Machine-learning estimates, not calculations

At the ML-r2SCAN+rVV10 level, I4/mmm Sr4As2O(001) on Fm-3m Tl2PtCl6(100) shows a work of separation of 0.76 J/m².
At the ML-r2SCAN+rVV10 level, Fm-3m Rb2Te(111) on P-3m1 Hf2N2S(0001) shows a work of separation of 0.44 J/m².